Calculated results with some random noise added

compound  space group  system  theory  remark  result
m-HfO2  -  Ca on Hf's site next to Ti on Hf's site  approximate HSE06  the host may rearrange around Ca_Hf–Ti_Hf(0); the host may rearrange around Ca_Hf(0)  binding energy for all-neutral constituents 0.48 eV
beta-Ga2O3  C2/m  F_O-Hf_Ga pair  approximate HSE06  -  neutral complex dissociation energy -0.82 eV
wurtzite GaN  P63mc  nearest-neighbour pair of the Be interstitial and Mn substituting for Ga  approximate HSE06  -  binding energy (positive if they attract) (Fermi level at mid-gap) 1.23 eV
4H-SiC  -  Be on Si's site next to Be on Si's site  approximate HSE06  Be_Si–Be_Si can rearrange into a lower defect  binding energy (positive if they attract) (Fermi level at mid-gap) -1.07 eV
wurtzite AlN  -  one N atom in an interstitial position and the O-on-N substitution side by side  approximate HSE06  the host may rearrange around O_N–N_i(+1)  energy lowering upon pairing, O_N(+1) + N_i(0) → O_N–N_i(+1) 0.48 eV
monoclinic ZrO2  -  substitutional Ge on the Zr sublattice next to N substituting for O  approximate HSE06  Ge_Zr–N_O(+5) has rearranged away from the named sites  +5/+4 transition level relative to the CBM (downward) 4.52 eV
Al2O3  C2/m  migration of interstitial Mn, θ-phase, charge +2, unpaired electrons: 5  approximate HSE06  -  rate-limiting migration barrier (along [0 1 0]) 0.42 eV
HfZrO4  Pc  N on O's site next to Y on Zr's site, an ordered alloy  approximate HSE06  -  transition level above valence band (+3/+2) 1.33 eV